Estimated by a model fitted to DFT

formula	symmetry	case	theory	result
monoclinic HfO₂	P2₁/c, No. 14	substitutional lithium on the hafnium site paired with substitutional tin on the hafnium site (LiHf–SnHf)	estimated HSE06 hybrid DFT	binding energy E_b (energy released on pairing) for Li(Hf)³⁻ + Sn(Hf)²⁻ -> (Li(Hf)-Sn(Hf))⁵⁻ -0.83 eV
4H-SiC	P63mc	Pd on Si's site next to Sc on Si's site	estimated HSE06 hybrid DFT	binding energy E_b (energy released on pairing) for E_F at midgap -0.3 eV